Output of a DFT surrogate (not calculations)

Crystal	Space group	System	Theory	Remark	Result
amorphous Ta65Ba29Ge6 oxide	-	-	ML-r²SCAN+rVV10	a learned potential made the glass	Young modulus 66 GPa
GeIrSe	P21	P on Se's site	ML-HSE	further charges may be stable	acceptor ionization energy (0/-1) 0.03 eV
Ca<sub>7</sub>Sc<sub>2</sub>O<sub>10</sub>	Cmm2	-	ML-r²SCAN	-	predicted band gap 3.90 eV
Bi<sub>2</sub>Ge<sub>3</sub>Se<sub>6</sub>	Cm	300 K	ML-r²SCAN	-	monoisotopic lattice thermal conductivity 1.06 W/(m·K)
V<sub>7</sub>InNi<sub>35</sub>Pd<sub>5</sub>	P2/m	-	ML-r²SCAN	-	ħω_p 2.22 eV
RbLiS	Cmcm	-	ML-r²SCAN and r²SCAN+rVV10	-	electronic dielectric constant 3.33
amorphous Al92Ti8 oxynitride with 26% N	-	-	ML-r²SCAN	a learned potential made the glass	formation energy per atom -2.57 eV atom⁻¹
tetragonal InGaAs<sub>2</sub>(112) [zincblende (110)] covered by cubic cadmium selenide (110)	-	-	ML-r²SCAN+rVV10	this method failed a lab check	ideal work of separation (W<sub>sep</sub>) 1.10 J/m²
Zr<sub>2</sub>Ni<sub>3</sub>Zn	P-3m1	-	ML-r²SCAN	-	ħω_p 3.21 eV
BiZnO<sub>2</sub>	P6<sub>3</sub>/mmc	-	ML-r²SCAN	without LO-TO splitting	highest-frequency Γ mode without LO–TO splitting 522 cm^-1
GaP0.3125Sb0.6875/In0.25Al0.625Ga0.125As0.3125Sb0.6875 on In0.5Al0.5As(110)	-	-	ML-HSE06 + spin-orbit coupling	this method failed a lab check	conduction-band offset (second layer minus the first layer) 0.11 eV
iridium(111) contact to single-layer tin selenide	-	-	ML-r²SCAN+rVV10 with HSE06 band edges	this method failed a lab check	φ<sub>Bn</sub> 0.77 eV
Nb<sub>3</sub>Sn	P4/mmm	-	ML-r²SCAN	-	resistivity ρ at 300 K 49 micro-ohm cm
Sr<sub>6</sub>PbO<sub>8</sub>	Fm-3m	-	ML-r²SCAN	-	isotope-pure κ<sub>ph</sub> at T = 300 K, averaged over directions (BTE, r2SCAN) 4.6 W/(m·K)
Ru3Hf on amorphous HfO2 with 4.5 O/nm² between them	-	-	ML-r²SCAN	a learned potential made the glass; this method failed a lab check	EWF 4.44 eV
Ca2Nb2Se2O11	R-3	C on O's site	ML-r²SCAN with HSE06 band edges	further charges may be stable	(+1/0) donor level above the valence band 2.88 eV
Re<sub>2</sub>WRu	Fm-3m	-	ML-r²SCAN	-	resistivity ρ at 300 K 24.3 micro-ohm cm
monolayer MoSSe (Se side down) on In(001)	-	-	ML-r²SCAN+rVV10 with HSE06 band edges	this method failed a lab check	φ<sub>Bn</sub> 0.67 eV
amorphous (SiO<sub>2</sub>)<sub>0.758</sub>(Al<sub>2</sub>O<sub>3</sub>)<sub>0.199</sub>(Y<sub>2</sub>O<sub>3</sub>)<sub>0.043</sub>	-	-	an ML model of a learned potential	-	mass density ρ<sub>m</sub> 2.54 g/cm3
amorphous Zr<sub>0.29</sub>Al<sub>0.25</sub>Hf<sub>0.25</sub>Mg<sub>0.21</sub>O<sub>1.05</sub>N<sub>0.41</sub>	-	-	ML-r²SCAN+rVV10	a learned potential made the glass	material density 5.84 g/cm3
CsBaNbSe<sub>4</sub>	P2<sub>1</sub>/m	-	ML-r²SCAN+rVV10	-	predicted band gap 2.09 eV
cubic titanium nitride (100) covered by tetragonal Ba<sub>4</sub>Sb<sub>2</sub>O(001)	-	-	ML-r²SCAN+rVV10	this method failed a lab check	ideal work of separation (W<sub>sep</sub>) 0.68 J/m²
CaGa3Cu2Rh3O12	R3m	-	ML-HSE	-	predicted band gap 1.20 eV
stannite-type Cu<sub>2</sub>CdSnTe<sub>4</sub>	-	N dopant on a Te site (N<sub>Te</sub>)	ML-r²SCAN+rVV10 with HSE06 band edges	further charges may be stable	acceptor ionization energy (0/-1) 0.02 eV